Estimated by a model fitted to DFT

C (Fd-3m), Be on C's site next to Pt on C's site by ML-estimated hybrid DFT (HSE06) → E_bind (neutral pair from neutral constituents, > 0 is attractive) 5.89 eV
wurtzite GaN (P63mc, No. 186), arsenic–hafnium defect pair (As(N)–Hf(Ga)) by estimated hybrid DFT (HSE06) → E_bind (As(N)^• + Hf(Ga)^• → (As(N)-Hf(Ga))^••, > 0 is attractive) -0.53 eV
monoclinic HfO2 (P21/c, No. 14), cadmium–copper defect pair (Cd(Hf)–Cu(i)) by estimated hybrid DFT (HSE06) → E_bind (Cd(Hf)′′ + Cu(i)′ → (Cd(Hf)-Cu(i))′′′, > 0 is attractive) 0.17 eV
ordered Hf0.5Zr0.5O2 (Pc, No. 7), carbon–tungsten defect pair (C(Zr)–W(Zr)), ordered alloy by estimated hybrid DFT (HSE06) (remark: shallow levels aren't counted) → (-3/-4) defect level above the top of the valence band 4.84 eV
diamond cubic Si (Fd-3m), Be on Si's site next to Te on Si's site by ML-estimated hybrid DFT (HSE06) → E_bind (neutral pair from neutral constituents, > 0 is attractive) 3.84 eV
4H-SiC, indium–chlorine defect pair (In(Si)–Cl(i)) by ML-hybrid DFT (HSE06) → E_bind (In(Si)′ + Cl(i)^• → (In(Si)-Cl(i))^×, > 0 is attractive) 0.72 eV
bixbyite Sc2O3, chlorine–nickel defect pair (Cl(i)–Ni(i)) by ML-hybrid DFT (HSE06) → E_bind (Cl(i)^• + Ni(i)^••• → (Cl(i)-Ni(i))^••••, > 0 is attractive) -0.48 eV
SrTiO3 (I4/mcm), Te migration by the interstitial mechanism, tetragonal, charge +2 by estimated DFT (r2SCAN) → migration barrier 1.28 eV
2H-MoS2 (P63/mmc), P on Mo's site next to interstitial H by ML-predicted hybrid DFT (HSE06) → E_bind (P(Mo)′ + H(i)^• → (P(Mo)-H(i))^×, > 0 is attractive) 1.44 eV
CuAu-I ordered In0.5Ga0.5As, zirconium substitutional on indium neighboring a vanadium interstitial, ordered alloy by ML-estimated hybrid DFT (HSE06) → E_bind (Zr(In)^• + vanadium(i)^• → (Zr(In)-vanadium(i))^••, > 0 is attractive) -0.09 eV
zincblende GaP, diffusion of phosphorus-site fluorine via phosphorus vacancies, charge state -1 by ML-DFT (r2SCAN) → migration barrier 2.6 eV
β-Si3N4, zirconium–chromium defect pair (Zr(Si)–Cr(i)) by ML-hybrid DFT (HSE06) (remark: shallow levels aren't counted) → (+1/0) defect level above the top of the valence band 3.16 eV
α-Al2O3 (R-3c), Hf on Al's site next to interstitial Cr by surrogate hybrid DFT (HSE06) (remark: shallow levels aren't counted) → (-1/-2) defect level below the bottom of the conduction band 0.28 eV
monoclinic Ga2O3, tin–nitrogen defect pair (Sn(Ga)–N(i)) by estimated hybrid DFT (HSE06) (remark: shallow levels aren't counted) → (+1/0) defect level above the top of the valence band 2.21 eV
diamond-cubic Ge (Fd-3m), vanadium (V, which isn't a vacancy) on Ge's site next to interstitial F by ML-estimated hybrid DFT (HSE06) → E_bind (Fermi level at the conduction band minimum, > 0 is attractive) 0.17 eV
zinc-blende SiGe (F-43m), Mg on Si's site next to interstitial Si, an ordered alloy by ML-hybrid DFT (HSE06) → E_bind (Mg(Si)′′ + Si(i)^•• → (Mg(Si)-Si(i))^×, > 0 is attractive) 1.89 eV
wurtzite AlN, nitrogen–hydrogen defect pair (N(Al)–H(i)) by ML-estimated hybrid DFT (HSE06) (remark: shallow levels aren't counted) → (+3/+2) defect level above the top of the valence band 0.18 eV
ceria (CeO2) (Fm-3m), O on Ce's site next to interstitial F by ML-estimated hybrid DFT (HSE06) (remark: shallow levels aren't counted) → (+1/-1) defect level above the top of the valence band 1.6 eV
zinc-blende GaAs (F-43m), La on Ga's site next to interstitial H by surrogate hybrid DFT (HSE06) → E_bind (La(Ga)^× + H(i)^• → (La(Ga)-H(i))^•, > 0 is attractive) 0.36 eV
rocksalt MgO, interstitial chlorine (Cl(i)) diffusion, charge state -1 by surrogate DFT (r2SCAN) → migration barrier 1.46 eV
rhombohedral LiTaO3, diffusion of oxygen-site sulfur via oxygen vacancies, charge state 0 by ML-predicted DFT (r2SCAN) → migration barrier 3.44 eV
wurtzite BeO (P63mc, No. 186), chlorine–copper defect pair (Cl(O)–Cu(i)) by estimated hybrid DFT (HSE06) (remark: shallow levels aren't counted) → (-2/-3) defect level above the top of the valence band 9.54 eV
sphalerite-type CdTe, fluorine–silicon defect pair (F(Te)–Si(Cd)) by ML-estimated hybrid DFT (HSE06) (remark: shallow levels aren't counted) → (+1/-1) defect level above the top of the valence band 1.45 eV
rutile SnO2 (P42/mnm), N on O's site next to interstitial Fe by estimated hybrid DFT (HSE06) → E_bind (Fermi level at the valence band maximum, > 0 is attractive) -2.63 eV
monoclinic ZrO2 (P21/c, No. 14), barium–nitrogen defect pair (Ba(Zr)–N(O)) by ML-estimated hybrid DFT (HSE06) (remark: shallow levels aren't counted) → (+2/0) defect level below the bottom of the conduction band 3.17 eV
InGaZnO4 (P2/m, No. 10), magnesium–zirconium defect pair (Mg(Ga)–Zr(Zn)), ordered alloy by ML-predicted hybrid DFT (HSE06) → E_bind (neutral pair from neutral constituents, > 0 is attractive) 3.34 eV
rutile GeO2, iodine–hydrogen defect pair (I(O)–H(i)) by ML-estimated hybrid DFT (HSE06) → E_bind (I(O)^•• + H(i)^• → (I(O)-H(i))^•••, > 0 is attractive) -0.55 eV
TiO2 (I41/amd), Ni migration by the interstitial mechanism, anatase, charge +1 by surrogate DFT (r2SCAN) → migration barrier 0.63 eV
alpha-quartz SiO2 (P3221), interstitial Be next to interstitial Na by estimated hybrid DFT (HSE06) (remark: shallow levels aren't counted) → (+3/+1) defect level above the top of the valence band 3.75 eV
cubic GaSb, fluorine–antimony defect pair (F(Sb)–Sb(i)) by surrogate hybrid DFT (HSE06) (remark: shallow levels aren't counted) → (0/-1) defect level above the top of the valence band 0.42 eV
wurtzite ZnO (P63mc), Ag on Zn's site next to a vacancy of O by surrogate hybrid DFT (HSE06) (remark: shallow levels aren't counted) → (+2/+1) defect level below the bottom of the conduction band 2.36 eV
zincblende BN, diffusion of boron-site lanthanum via boron vacancies, charge state -3 by estimated DFT (r2SCAN) → migration barrier 4.03 eV